Estimated by a model fitted to DFT

{"compound": "P213 CoSi(110) on Fd-3m ZnRh2O4(110)", "method": "surrogate r²SCAN+rVV10", "remark": "this method failed a lab check: work of separation", "ideal work of separation [J/m2]": 3.15}
{"compound": "tetragonal Ta2Ni(211)/SnSe(100) [Pnma] stack", "method": "surrogate r²SCAN+rVV10", "remark": "this method failed a lab check: work of separation", "ideal work of separation [J/m2]": 2.39}
{"compound": "orthorhombic BaPd(111)/Cu3Au-type NbIr3(100) stack", "method": "surrogate r²SCAN+rVV10", "ideal work of separation [J/m2]": 2.72}
{"compound": "NaCl-type ThP(100)/orthorhombic perovskite BaTiO3(010) stack", "method": "surrogate r²SCAN+rVV10", "remark": "this method failed a lab check: work of separation", "ideal work of separation [J/m2]": 1.56}
{"compound": "F-43m BeTe(111)B on P63/m Si3N4(0001)", "method": "surrogate r²SCAN+rVV10", "ideal work of separation [J/m2]": 1.81}
{"compound": "orthorhombic V6Si5(010)/orthorhombic BaPd(010) stack", "method": "surrogate r²SCAN+rVV10", "ideal work of separation [J/m2]": 1.5}
{"compound": "Cd(0001) on PdCoO2(01−12) (delafossite structure)", "method": "surrogate r²SCAN+rVV10", "remark": "this method has passed no lab check, and failed one on pairs that react", "ideal work of separation [J/m2]": 1.28}
{"compound": "Cmcm CrB(111) on P63/mmc Co(0001)", "method": "surrogate r²SCAN+rVV10", "ideal work of separation [J/m2]": 4.55}
{"compound": "P63/mmc Dy(0001) on Pm-3m Ba3SnO(110)", "method": "surrogate r²SCAN+rVV10", "ideal work of separation [J/m2]": 1}
{"compound": "P63/mmc Zn(0001) on I4/mcm KN3(100)", "method": "surrogate r²SCAN+rVV10", "remark": "this method failed a lab check: work of separation", "ideal work of separation [J/m2]": 0.38}
{"compound": "Pnma CaZrO3(010) on Fm-3m LiF(100)", "method": "surrogate r²SCAN+rVV10", "ideal work of separation [J/m2]": 1.07}
{"compound": "P6/mmm TaB2(10-11) on I4/mcm Zr2Si(101)", "method": "surrogate r²SCAN+rVV10", "ideal work of separation [J/m2]": 3.36}
{"compound": "cubic GaAs(111)A/cubic AlAs(111)B stack", "method": "surrogate r²SCAN+rVV10", "ideal work of separation [J/m2]": 2.57}
{"compound": "face-centered cubic Au(110)/cubic BaSnO3(110) stack", "method": "surrogate r²SCAN+rVV10", "remark": "this method failed a lab check: work of separation", "ideal work of separation [J/m2]": 1.24}
{"compound": "P63/mmc Ti2AlC(0001) on P6/mmm NbAu2(11-20)", "method": "surrogate r²SCAN+rVV10", "ideal work of separation [J/m2]": 4.79}
{"compound": "P63/mmc Co(10-10) on R-3m LaCuO2(11-20)", "method": "surrogate r²SCAN+rVV10", "remark": "this method failed a lab check: work of separation", "ideal work of separation [J/m2]": 1.2}
{"compound": "tetragonal Ba2ZrO4(001)/cubic KBr(100) stack", "method": "surrogate r²SCAN+rVV10", "ideal work of separation [J/m2]": 0.28}
{"compound": "trigonal Co2AlSi2(11-20)/body-centered cubic Li(100) stack", "method": "surrogate r²SCAN+rVV10", "ideal work of separation [J/m2]": 2.01}
{"compound": "sillenite-type Bi12SiO20(110)/cubic Rb2Se(110) stack", "method": "surrogate r²SCAN+rVV10", "ideal work of separation [J/m2]": 0.79}
{"compound": "face-centered cubic Rh(110)/cubic Bi2Sn2O7(110) stack", "method": "surrogate r²SCAN+rVV10", "remark": "this method failed a lab check: work of separation", "ideal work of separation [J/m2]": 1.58}
{"compound": "monoclinic HfSe3(10-1)/orthorhombic CaNb2O4(010) stack", "method": "surrogate r²SCAN+rVV10", "ideal work of separation [J/m2]": 1.25}
{"compound": "Cu3Au-type NbIr3(110)/rhombohedral perovskite LaCuO3(11-20) stack", "method": "surrogate r²SCAN+rVV10", "ideal work of separation [J/m2]": 4.23}
{"compound": "hexagonal YGa2(10-11)/cubic SrHg(110) stack", "method": "surrogate r²SCAN+rVV10", "ideal work of separation [J/m2]": 1.62}
{"compound": "P213 CoSi(100) on P-4m2 CdZnTe2(100) [zincblende (110)]", "method": "surrogate r²SCAN+rVV10", "remark": "this method failed a lab check: work of separation", "ideal work of separation [J/m2]": 1}
{"compound": "cubic ScPt(111)/trigonal PtSe2(0001) stack", "method": "surrogate r²SCAN+rVV10", "ideal work of separation [J/m2]": 1.68}
{"compound": "orthorhombic ZrGe2(010)/hexagonal Hf5Si3(10-10) stack", "method": "surrogate r²SCAN+rVV10", "ideal work of separation [J/m2]": 4.21}
{"compound": "rhombohedral KSmS2(10-11)/hexagonal BaAgSb(10-12) stack", "method": "surrogate r²SCAN+rVV10", "ideal work of separation [J/m2]": 0.57}
{"compound": "P4/mmm BaNb7O9(001) on Pm-3m TiRu(100)", "method": "surrogate r²SCAN+rVV10", "ideal work of separation [J/m2]": 3.93}
{"compound": "rhombohedral InF3(01-12)/rhombohedral CaPdF6(01-12) stack", "method": "surrogate r²SCAN+rVV10", "ideal work of separation [J/m2]": 1.22}
{"compound": "NaCl-type PaN(111)/monoclinic NbSb2(20-1) stack", "method": "surrogate r²SCAN+rVV10", "ideal work of separation [J/m2]": 2.8}
{"compound": "P4/mmm CoPt(001) on Pm-3m LaPb3(100)", "method": "surrogate r²SCAN+rVV10", "ideal work of separation [J/m2]": 2.88}
{"compound": "cubic Laves phase LuIr2(100)/cubic AlP(110) stack", "method": "surrogate r²SCAN+rVV10", "remark": "this method failed a lab check: work of separation", "ideal work of separation [J/m2]": 2.54}